Estimates, from a fitted model

For each compound: ML-estimated Debye characteristic temperature [K]; ML-estimated atomic volume [Å³]; ML-estimated highest phonon frequency [cm^-1]
MgCr1.86Rh0.14O4 = 610 10.4 680
Cu19Mn (Fm-3m, cubic) = 340 12.0 260
Li2AuAs = 240 15.8 340
RuPb2 = 160 22 160
SmSi2Co2 = 450 15.2 420
Ni2MgIn2 = 290 17.2 280
Li0.88Nb3N3.72O0.28 = 510 10.4 710
Li0.96Ag0.04AlS2 = 400 19.7 480
Cd2Sn = 180 26 110
Pd0.2Pt0.8F4 = 230 12.8 680
Ta2V2.32Si1.68 = 410 14.7 430
NdNi1.57Cu0.43Si2 = 420 15.6 380
Nb0.73Cr0.27 = 330 16.5 300
La3PtSb5 = 230 28 170
Co0.1Ru0.9Sb2 = 330 21 260
ScPt2B2C = 360 11.9 1300
SrNdFeNi2As3 = 280 18.9 270
Sr4Bi2Ge4O15 = 330 15.5 830
Ba5As3O12F = 320 17.1 890
SrFe2 (Fd-3m, cubic) = 250 19.5 250
S2SnV = 280 19.2 390
K0.855Cs0.095Ni1.86Se2 = 200 21 270
NiNbTa = 320 15.5 340
Na2Te2N = 190 25 660
YbNTiVZr = 310 16.5 520
NbIrAl = 320 15.5 370
Gd3RhB7 = 510 12.1 850
PrSi2Ru3 = 410 16.1 400
EuAuBi2 = 130 27 120
Zr6MnSn2 = 280 21 250
NbB4 = 880 8.3 980
GdN2Ni2 = 390 11.2 670